At the ML-r²SCAN+rVV10 with HSE06 band edges level, monolayer PbI2 on Ta(111) (remark: this method failed a lab check) shows an electron barrier of -0.10 eV.
At the ML-r²SCAN+rVV10 with HSE06 band edges level, monolayer WSSe (Se side down) on TaN(100) (remark: this method failed a lab check) shows an electron barrier of 0.43 eV.
At the ML-r²SCAN+rVV10 with HSE06 band edges level, single-layer GaSe on a NiAl(110) electrode (remark: this method failed a lab check) shows an electron barrier of 1.03 eV.
According to ML-r²SCAN+rVV10 with HSE06 band edges, single-layer BiOI on a Sn(100) electrode (remark: this method failed a lab check) has an electron barrier of -0.34 eV.
According to ML-r²SCAN+rVV10 with HSE06 band edges, monolayer TiS3 on Au(110) (remark: this method failed a lab check) has an electron barrier of 0.22 eV.
At the ML-r²SCAN+rVV10 with HSE06 band edges level, single-layer HfSe<sub>2</sub> on a Pt(111) electrode (remark: this method failed a lab check) shows an electron barrier of 0.49 eV.
According to ML-r²SCAN+rVV10 with HSE06 band edges, single-layer h-BN on a Nb<sub>2</sub>CS<sub>2</sub> electrode (remark: this method failed a lab check) has an electron barrier of 3.98 eV.
According to ML-r²SCAN+rVV10 with HSE06 band edges, single-layer MoSSe (Se side down) on a Nb<sub>2</sub>CS<sub>2</sub> electrode (remark: this method failed a lab check) has an electron barrier of 1.73 eV.
According to ML-r²SCAN+rVV10 with HSE06 band edges, monolayer MoS2 on CoSi2(110) (remark: this method failed a lab check) has an electron barrier of 0.58 eV.
At the ML-r²SCAN+rVV10 with HSE06 band edges level, single-layer BiOCl on a Pd(110) electrode (remark: this method failed a lab check) shows an electron barrier of 0.01 eV.
At the ML-r²SCAN+rVV10 with HSE06 band edges level, single-layer PtS<sub>2</sub> on a Mg(0001) electrode (remark: this method failed a lab check) shows an electron barrier of 1.24 eV.
At the ML-r²SCAN+rVV10 with HSE06 band edges level, single-layer PtS<sub>2</sub> on an As(0001) electrode (remark: this method failed a lab check) shows an electron barrier of 0.43 eV.
At the ML-r²SCAN+rVV10 with HSE06 band edges level, single-layer ZrNCl on a ZrTe<sub>2</sub> electrode (remark: this method failed a lab check) shows an electron barrier of 0.40 eV.
At the ML-r²SCAN+rVV10 with HSE06 band edges level, single-layer SnO on a Ti<sub>3</sub>C<sub>2</sub>Cl<sub>2</sub> electrode (remark: this method failed a lab check) shows an electron barrier of 2.50 eV.
According to ML-r²SCAN+rVV10 with HSE06 band edges, single-layer GaTe on a Pb(110) electrode (remark: this method failed a lab check) has an electron barrier of 0.43 eV.
At the ML-r²SCAN+rVV10 with HSE06 band edges level, single-layer MoSe<sub>2</sub> on a Cd(10-10) electrode (remark: this method failed a lab check) shows an electron barrier of 0.55 eV.
At the ML-r²SCAN+rVV10 with HSE06 band edges level, single-layer PtTe<sub>2</sub> on a Ru(0001) electrode (remark: this method failed a lab check) shows an electron barrier of 1.03 eV.
According to ML-r²SCAN+rVV10 with HSE06 band edges, single-layer HfS<sub>2</sub> on a PdBi<sub>2</sub> electrode (remark: this method failed a lab check) has an electron barrier of 0.24 eV.
According to ML-r²SCAN+rVV10 with HSE06 band edges, single-layer WSSe (S side down) on a Sn(100) electrode (remark: this method failed a lab check) has an electron barrier of 0.49 eV.
According to ML-r²SCAN+rVV10 with HSE06 band edges, single-layer PdSe<sub>2</sub> on an Os(10-10) electrode (remark: this method failed a lab check) has an electron barrier of 1.18 eV.
According to ML-r²SCAN+rVV10 with HSE06 band edges, monolayer ZrS2 on TiS2 (remark: this method failed a lab check) has an electron barrier of 0.86 eV.
According to ML-r²SCAN+rVV10 with HSE06 band edges, single-layer TiS<sub>3</sub> on a 1T-TaS<sub>2</sub> electrode (remark: this method failed a lab check) has an electron barrier of 0.59 eV.
According to ML-r²SCAN+rVV10 with HSE06 band edges, monolayer SnS2 on Co(0001) (remark: this method failed a lab check) has an electron barrier of 0.40 eV.
According to ML-r²SCAN+rVV10 with HSE06 band edges, single-layer GaTe on a VS<sub>2</sub> electrode (remark: this method failed a lab check) has an electron barrier of 1.61 eV.
At the ML-r²SCAN+rVV10 with HSE06 band edges level, monolayer SnSe2 on Pd(100) (remark: this method failed a lab check) shows an electron barrier of 0.15 eV.
At the ML-r²SCAN+rVV10 with HSE06 band edges level, single-layer HfS<sub>2</sub> on a Rh(111) electrode (remark: this method failed a lab check) shows an electron barrier of 0.55 eV.
According to ML-r²SCAN+rVV10 with HSE06 band edges, single-layer PbI<sub>2</sub> on a Ni(100) electrode (remark: this method failed a lab check) has an electron barrier of 1.00 eV.
According to ML-r²SCAN+rVV10 with HSE06 band edges, single-layer InSe on a W(110) electrode (remark: this method failed a lab check) has an electron barrier of 1.05 eV.
According to ML-r²SCAN+rVV10 with HSE06 band edges, monolayer arsenene on Pb(100) (remark: this method failed a lab check) has an electron barrier of 0.62 eV.
At the ML-r²SCAN+rVV10 with HSE06 band edges level, monolayer arsenene on TaN(100) (remark: this method failed a lab check) shows an electron barrier of 0.57 eV.
According to ML-r²SCAN+rVV10 with HSE06 band edges, single-layer WS<sub>2</sub> on a TiN(100) electrode (remark: this method failed a lab check) has an electron barrier of 0.12 eV.
According to ML-r²SCAN+rVV10 with HSE06 band edges, single-layer WSi<sub>2</sub>N<sub>4</sub> on an In(001) electrode (remark: this method failed a lab check) has an electron barrier of 0.88 eV.